formula & space group & system & functional & remark & result \\
\hline
Zr3CdPdF18 & R-3 & - & ML-r²SCAN & - & hole eff. mass 17 mₑ \\
(11$\bar{2}$0) F1 Fe1 O1 surface & P$\bar{6}$m2 & from the bulk band edges & ML-r²SCAN+U & - & ionization potential (IP) 7.5 eV \\
Y-Sr-Rh-Ag compound Y$_{3}$Sr$_{3}$Rh$_{2}$Ag & P$\bar{6}$2m & - & ML-r²SCAN & - & ω$_{p}$ 2.2 eV \\
Cu2ZnSe3 & Cc & - & ML-r²SCAN & - & estimated band gap 0.0 eV \\
K2 O4 Sr1 & C2/m & - & ML-HSE06 & - & estimated band gap 4.2 eV \\
In2NbF6 & Fmmm & (010) surface, from the bulk band edges & ML-HSE06 & - & ionization potential (IP) 4.7 eV \\
Y-Cu-Al compound Y$_{12}$Cu$_{6}$Al & Im$\bar{3}$ & - & ML-r²SCAN & - & bulk modulus B$_{0}$ 55 GPa \\
Ba$_{3}$GeO (010) [Pnma] grown on silicon (110) [Fd$\bar{3}$m], coincidence cell 4 & - & - & ML-r²SCAN+rVV10 with HSE06 band edges & - & E$_{v}$(Ba$_{3}$GeO) - E$_{v}$(Si) 0.5 eV \\
Be4Si3Ir7PdRh5 & R-3m & - & ML-r²SCAN & - & formation enthalpy -0.6 eV/atom \\
Br1 I1 Np2 O16 P4 & Pcca & - & ML-r²SCAN & without LO-TO splitting & highest Γ-point phonon frequency 1218 cm^-1 \\
NdVO3 & P21/m & at 300 K & ML-r²SCAN+U & - & lattice thermal conductivity without isotope scattering 6 W/(m·K) \\
bismuth niobium selenide BiNbSe & C2/m & (2 0 $\bar{1}$) surface & ML-RPBE & - & DFT (RPBE) adsorption energy for N* 0.7 eV \\